Surrogate-model predictions

- ruthenium aluminide (110) deposited on rubidium oxide (100): estimated r2SCAN+rVV10 (remark: this method failed a lab check: work of separation) work of separation 0.55 J/m²
- ZrW2(100) deposited on molybdenum phosphide (0001): estimated r2SCAN+rVV10 work of separation 5.24 J/m²
- Pnnm CuSe2(010) on P63/mmc Sc2O2S(0001): estimated r2SCAN+rVV10 (remark: this method failed a lab check: work of separation) work of separation 0.27 J/m²
- Pnnm Pd2B(010) on Pnnm InS(010): estimated r2SCAN+rVV10 (remark: this method failed a lab check: work of separation) work of separation 1.72 J/m²
- actinium(100) deposited on zirconium ditelluride (0001): estimated r2SCAN+rVV10 work of separation 1.61 J/m²
- Ag3Sn(100) deposited on InGaO3(0001): estimated r2SCAN+rVV10 (remark: this method failed a lab check: work of separation) work of separation 0.75 J/m²
- nickel monoaluminide (110) deposited on holmium monosulfide (100): estimated r2SCAN+rVV10 work of separation 1.57 J/m²
- calcium molybdate (001) deposited on cadmium oxide (100): estimated r2SCAN+rVV10 work of separation 0.54 J/m²
- La(001) on YTaO4(−111) (M′-fergusonite structure): estimated r2SCAN+rVV10 (remark: this method failed a lab check: a work of adhesion's change between two substrates) work of separation 1.26 J/m²
- FeCo(110) deposited on potassium tetrachloropalladate(II) (001): estimated r2SCAN+rVV10 (remark: this method failed a lab check: work of separation) work of separation 0.31 J/m²
- zirconium(0001) deposited on ruthenium aluminide (111): estimated r2SCAN+rVV10 work of separation 5.42 J/m²
- Fd-3m LaRh2(100) on Pm-3n Nb3Au(111): estimated r2SCAN+rVV10 work of separation 3.99 J/m²
- lanthanum monotelluride (100) deposited on Ni2In3(01-11): estimated r2SCAN+rVV10 work of separation 1.25 J/m²
- Fddd SrN6(113) on R3m GeTe(11-20): estimated r2SCAN+rVV10 work of separation 0.29 J/m²
- Pm-3m HoTl(100) on Fm-3m Cu(100): estimated r2SCAN+rVV10 work of separation 2.88 J/m²
- LiAlGe(110) deposited on PZT 50/50 (110) [perovskite (100)]: estimated r2SCAN+rVV10 work of separation 1.34 J/m²